Estimates for ideal, clean interfaces

[ML-predicted r2SCAN+rVV10] Ru(10-10)/Mo5Ge3(110) interface: work of separation (WoS) = 4.8 J/m^2
[ML-predicted r2SCAN+rVV10] Pm-3m SrTl(110) on I-42d AgGaSe2(110) (remark: this method failed a lab check: work of separation): work of separation (WoS) = 1.3 J/m^2
[ML-predicted r2SCAN+rVV10] Ca-terminated CaTiO3(010) with an Ag(001) overlayer (remark: this method failed a lab check: a work of adhesion's change between two substrates): interfacial cleavage energy = 0.7 J/m^2
[ML-predicted r2SCAN+rVV10] Ca(111)/ZrPtGe(001) interface: work of separation (WoS) = 2.8 J/m^2
[ML-predicted r2SCAN+rVV10] Pm-3m TiRu(110) on Immm V3B4(001): work of separation (WoS) = 5 J/m^2
[ML-predicted r2SCAN+rVV10] P63/mmc Ti2GaC(10-10) on Immm Na2PtO2(001) (remark: this method failed a lab check: work of separation): work of separation (WoS) = 1.9 J/m^2
[ML-predicted r2SCAN+rVV10] LiGaO2(100) with a TiN(001) overlayer (remark: this method failed a lab check: a work of adhesion's change between two substrates): interfacial cleavage energy = 1.7 J/m^2
[ML-predicted r2SCAN+rVV10] SmRh(110)/Be(0001) interface: work of separation (WoS) = 2.8 J/m^2
[ML-predicted r2SCAN+rVV10] SrMg(100)/InAs(110) interface (remark: this method failed a lab check: work of separation): work of separation (WoS) = 1.5 J/m^2
[ML-predicted r2SCAN+rVV10] MnIr(110)/V3Sb(111) interface: work of separation (WoS) = 4.5 J/m^2
[ML-predicted r2SCAN+rVV10] Ir(110)/TaB2(10-11) interface: work of separation (WoS) = 4.5 J/m^2
[ML-predicted r2SCAN+rVV10] Pm-3n W(111) on P21/m V2O5(001) (remark: this method failed a lab check: work of separation): work of separation (WoS) = 3.3 J/m^2
[ML-predicted r2SCAN+rVV10] Bi2GeO5(100)/La2TiO5(100) interface: work of separation (WoS) = 2 J/m^2
[ML-predicted r2SCAN+rVV10] Pt(111)/hexagonal CdSe(11-20) interface (remark: this method failed a lab check: work of separation): work of separation (WoS) = 1.7 J/m^2
[ML-predicted r2SCAN+rVV10] monoclinic Al2O3(100)/BaMoO4(001) interface: work of separation (WoS) = 0.8 J/m^2
[ML-predicted r2SCAN+rVV10] BaAg5(10-10)/Mg2SiO4(100) interface (remark: this method failed a lab check: work of separation): work of separation (WoS) = 1.5 J/m^2